Calculated results with some random noise added

monoclinic HfO2, Ca–Ta complex (Ca_Hf–Ta_Hf) by approximate HSE06 → trap level Et − Ev (1-/2-) 5.51 eV
4H-SiC (P63mc), vanadium replacing Si by approximate HSE06 → trap level Et − Ev (1+/0) 1.09 eV